All results below come from a machine-learned surrogate that estimates what the named method would give; none is a calculation or measurement. Some random noise has been added.

The short answer is that the ML-predicted r²SCAN+rVV10 relaxed separation work (lower of the values for leaving the impurity on the film or on the substrate) for an interface holding 4.2 atoms/nm² of sulfur between Au(111) and Ta-terminated ε-Fe2N-type Ta2N(10-11) (remark: this method has passed no lab check, and failed one on pairs that react) is 1.67 J m⁻².
Result for the Zn(0001)/Ga2O3(100) (β-gallia type) interface with chlorine at an areal density of 7.6 nm^-2 (remark: not checked against measurements), ML-predicted DFT-r2SCAN level, work of separation (relaxed separated slabs minus the joined interface, per unit area, with the impurity on its preferred side): 0.0 J m⁻².
We report the ML-predicted r²SCAN+rVV10 relaxed interfacial work of separation for the Ni(001)/HfO2(001) (baddeleyite type) stack with 1.1e15 chlorine atoms per square centimetre between the layers (remark: this method failed a lab check: a work of adhesion's change between two substrates) as 0.73 J m⁻².
Using ML-predicted DFT-r2SCAN, we find that the interfacial work of separation (both surfaces relaxed, impurity retained by the one that binds it more strongly) for an interface holding 1/2 ML of magnesium between Cu(111) and shcherbinaite-type V2O5(001) (remark: not checked against measurements) is about 1.34 J m⁻².
Here the relaxed film-substrate work of separation for Ni(001)/ilmenite-type MgTiO3(10-14) with silicon at a coverage of 2/3 ML between film and substrate (remark: this method failed a lab check: a work of adhesion's change between two substrates) is given by ML-predicted r²SCAN+rVV10 as 1.8 J m⁻².
ML-predicted DFT-r2SCAN relaxed interfacial work of separation for the Ir(111)-on-anti-CdI2-type Ta2C(0001) interface carrying 0.56 ML of nitrogen (remark: not checked against measurements): 2.1 J m⁻².
For reference, the ML-predicted DFT-r2SCAN work of separation after relaxation for Sn(100) on FeB-type HfSi(210) with hydrogen at 0.33 monolayer coverage trapped beneath the film (remark: not checked against measurements) is 1.1 J m⁻².
The ML-predicted r²SCAN+rVV10 data give the interfacial work of separation for the Sb(0001)/ruthenium diboride-type RuB2(110) junction incorporating 1.1e15 sulfur atoms per square centimetre (remark: this method has passed no lab check, and failed one on pairs that react) as about 0.4 J m⁻².
[ML-predicted DFT-r2SCAN] The relaxed work of separation (cost per unit area of detaching the film, with the impurity on the more favourable face) for an overlayer of Rh(111) on zabuyelite-type Li2CO3(001) with fluorine at a dose of 9.7e14 cm^-2 at the buried interface (remark: not checked against measurements) is about 0.4 J m⁻².
The impurity-modified work of separation obtained with ML-predicted r²SCAN+rVV10 for the Nb(110)/Zr-terminated orthorhombic perovskite-type CaZrO3(010) boundary decorated with a sheet density of 1.3e15 hydrogen atoms per cm² (remark: this method failed a lab check: a work of adhesion's change between two substrates) is 1.3 J m⁻².
System: Ir(001) on rutile-type IrO2(101) with oxygen at a coverage of 0.55 ML trapped beneath the film (remark: this method has passed no lab check, and failed one on pairs that react); functional: ML-predicted r²SCAN+rVV10; relaxed work of separation (cost per unit area of detaching the film, with the impurity on the more favourable face): about 1.84 J m⁻².
The ML-predicted r²SCAN+rVV10 prediction for the work of adhesion (energy per area to part the interface into relaxed surfaces, leaving the impurity where the energy is lower) of Pd(111)/HfO2(210) (polar orthorhombic hafnia type) with oxygen at 10.5 atoms per nm² between film and substrate (remark: this method failed a lab check: a work of adhesion's change between two substrates) is 1.0 J m⁻².
Based on ML-predicted DFT-r2SCAN, the work of separation for Mo(110)/Sr-terminated orthorhombic perovskite-type SrZrO3(101) with 0.44 ML of aluminum between film and substrate (remark: not checked against measurements) is estimated at 1.9 J m⁻².
The ML-predicted DFT-r2SCAN value of the work of separation (relaxed separated slabs minus the joined interface, per unit area, with the impurity on its preferred side) for the TiAl(101)/HfO2(-111) (baddeleyite type) junction incorporating magnesium at 2.3 atoms per nm² (remark: not checked against measurements) is 0.7 J m⁻².
For reference, the ML-predicted DFT-r2SCAN relaxed adhesion energy (work per area to split the interface, minimized over which surface keeps the impurity) for Ga(010) on Ta-terminated TaN(10-11) (tungsten carbide type) with 6.7e14 atoms/cm² of oxygen between them (remark: not checked against measurements) is 0.8 J m⁻².
With the ML-predicted r²SCAN+rVV10 functional, the relaxed interfacial work of separation for a layer of Mo(110) on a substrate of β-YF3-type YF3(010) with an amount of boron equivalent to 0.17 ML sandwiched between them (remark: this method failed a lab check: a work of adhesion's change between two substrates) works out to about 0.4 J m⁻².
Note that the ML-predicted r²SCAN+rVV10 interfacial work of separation for Au(111) on Co-terminated FeSi-type CoSi(111) with manganese at a coverage of 3/4 ML between them (remark: this method has passed no lab check, and failed one on pairs that react) is 3.3 J m⁻².
If you need the work of separation (relaxed separated slabs minus the joined interface, per unit area, with the impurity on its preferred side) for the NiAl(110)/orthorhombic perovskite-type LaScO3(100) junction incorporating an amount of nitrogen equivalent to 0.44 ML (remark: not checked against measurements), ML-predicted DFT-r2SCAN gives 1.6 J m⁻².
